At the ML-r²SCAN level, the AuBi (21-30) surface (No. 194) shows a γ_surf of 0.5 J/m2.
At the ML-r²SCAN level, magnesium dissolved at low concentration in Sn (No. 141) shows a solution enthalpy referenced to the pure solute element of 0.0 eV.
At the ML model of a learned potential level, La-Ge-O-N glass (cation ratio La:Ge = 63:37, N/(N+O) = 0.32) shows a mass density (ρ) of 5.6 g/cc.
According to ML-r²SCAN+rVV10, Ga5P3Se3 (No. 9) has an effective mass (holes) of 0.7 m_0.
According to ML-r²SCAN with HSE06 band edges, a niobium-on-strontium antisite defect in SrCaNbClO4 (No. 194) (remark: further charges may be stable) has a (0/−) level relative to the valence band maximum of 4.8 eV.
According to ML-r²SCAN, Na2InO2Cl (No. 59) has an electron band mass of 0.4 m_0.
According to ML-r²SCAN, the Hf3Ta/a-SiO2 interface (remark: a learned potential made the glass) has an unrelaxed work of adhesion of 3.4 J/m2.
At the ML-r²SCAN level, CdPbTeO6 (No. 149) shows a high-frequency dielectric constant ε∞ (r2SCAN) of 4.5.
According to ML-r²SCAN, the TaFe3 (111) surface (No. 221) has an E_vac − EF of 4.8 eV.
At the ML-r²SCAN, quasi-harmonic to first order level, K3Pb2NpSe6 (C2/m) shows a mean linear thermal expansion coefficient at 300 K from r2SCAN of 21 10⁻⁶/K.
At the ML-r²SCAN level, Hf in Ni at 450 K shows a ΔG_seg (bulk → GB) of -0.9 eV.
According to ML-HSE, a zinc-on-strontium antisite defect in Sr2ZnMoO6 (No. 225) (remark: further charges may be stable) has a (0/−) level relative to the valence band maximum of 3.4 eV.
According to ML-HSE06 + SOC, the Cd0.9375Mg0.0625S/InAs heterojunction grown on AlAs0.1875Sb0.8125(001) (remark: this method failed a lab check) has a band offset CBM(InAs) − CBM(Cd0.9375Mg0.0625S) of -0.4 eV.
According to ML-HSE, ScSe (No. 52) has an estimated energy gap of 0.0 eV.
According to ML-r²SCAN, FrMgPO4·6H2O (No. 216) has an electron band mass of 0.5 m_0.
According to ML-HSE, F on S's site in CuInSiS4 (I-4) (remark: further charges may be stable) has a (0/−) level relative to the valence band maximum of 2.0 eV.
According to ML-r²SCAN, BaNa3Li2F8 (No. 136) has a shear modulus μ of 21 GPa.
According to ML-r²SCAN+rVV10, PbAl2Br8 (No. 12) has an electron band mass of 1.3 m_0.
According to ML-r²SCAN+rVV10, tellurium titanium oxide glass (Te0.59Ti0.41O2) (remark: a learned potential made the glass) has a mass density (ρ) of 4.9 g/cc.
According to ML-r²SCAN+rVV10 with HSE06 band edges, monolayer h-BN on NbSe2 (remark: this method failed a lab check) has a barrier height ΦBn of 4.0 eV.
According to ML-r²SCAN, the (211) surface of SrInCo2O6 (Fm-3m) has an E_vac − EF of 5.6 eV.
According to ML-r²SCAN with HSE06 band edges, hydrogen at an interstitial site in tetragonal PtS (in the growth that favours it most) (remark: further charges may be stable) has a formation energy ΔEf with the Fermi level at the center of the bandgap of 0.9 eV.
At the ML-r²SCAN+rVV10 with HSE06 band edges level, SnTe(110) (Fm-3m)/Si3N4(10-10) (P31c) shows a band offset VBM(SnTe) − VBM(Si3N4) of 2.4 eV.
According to ML-r²SCAN, the Li8NdIr7 (101) surface (No. 62) has a γ_surf of 1.2 J/m2.